the In0.125Al0.25Ga0.625As0.25P0.25Sb0.5/In0.6875Al0.3125As0.25P0.75 heterojunction, (110) orientation, at the in-plane lattice constant of InP was studied in ML-HSE06 with spin–orbit coupling (remark: this method failed a lab check), where its hole barrier from the first layer into the second equals 0.7 eV.
the Zn0.25Mg0.75S0.9375Se0.0625/Ge0.65625Si0.34375 heterojunction, (110) orientation, at the in-plane lattice constant of GaAs was studied in ML-HSE06 with spin–orbit coupling (remark: this method failed a lab check), where its hole barrier from the first layer into the second equals -2.4 eV.
Within ML-HSE06 with spin–orbit coupling, the In0.5625Al0.1875Ga0.25As0.625P0.375/Al0.6875Ga0.3125As0.6875Sb0.3125 heterojunction, (001) orientation, at the in-plane lattice constant of Zn0.625Cd0.375Se (remark: this method failed a lab check) is found to have a hole barrier from the first layer into the second of -0.3 eV.
In0.25Al0.75Sb/InAs0.75P0.25 on InAs(110) was studied in ML-HSE06 with spin–orbit coupling (remark: this method failed a lab check), where its hole barrier from the first layer into the second equals 0.5 eV.
GaAs0.8125Sb0.1875/Al0.3125Ga0.6875As on GaAs(110) was studied in ML-HSE06 with spin–orbit coupling (remark: this method failed a lab check), where its hole barrier from the first layer into the second equals 0.5 eV.
the In0.3125Al0.625Ga0.0625As0.0625P0.9375/In0.1875Al0.25Ga0.5625As0.25P0.75 heterojunction, (001) orientation, at the in-plane lattice constant of GaAs was studied in ML-HSE06 with spin–orbit coupling (remark: this method failed a lab check), where its hole barrier from the first layer into the second equals -0.3 eV.
Within ML-HSE06 with spin–orbit coupling, the Al0.125In0.875As/AlSb heterojunction, (001) orientation, at the in-plane lattice constant of GaP (remark: this method failed a lab check) is found to have a hole barrier from the first layer into the second of -0.5 eV.
Within ML-HSE06 with spin–orbit coupling, the In0.6875Al0.3125As0.5625Sb0.4375/InAs heterojunction, (001) orientation, at the in-plane lattice constant of GaSb (remark: this method failed a lab check) is found to have a hole barrier from the first layer into the second of 0.2 eV.
Within ML-HSE06 with spin–orbit coupling, the Mg0.75Cd0.25Te/Zn0.5625Hg0.4375Te heterojunction, (001) orientation, at the in-plane lattice constant of CdTe (remark: this method failed a lab check) is found to have a hole barrier from the first layer into the second of -0.8 eV.
Within ML-HSE06 with spin–orbit coupling, the GaAs/Ga0.75In0.25Sb heterojunction, (001) orientation, at the in-plane lattice constant of InP (remark: this method failed a lab check) is found to have a hole barrier from the first layer into the second of -0.8 eV.
the Sn0.0625Ge0.9375/Sn0.09375Si0.90625 heterojunction, (001) orientation, at the in-plane lattice constant of Si was studied in ML-HSE06 with spin–orbit coupling (remark: this method failed a lab check), where its hole barrier from the first layer into the second equals 0.8 eV.
In0.4375Al0.5625As0.25Sb0.75/Al0.75Ga0.25Sb on GaSb(110) was studied in ML-HSE06 with spin–orbit coupling (remark: this method failed a lab check), where its hole barrier from the first layer into the second equals 0.0 eV.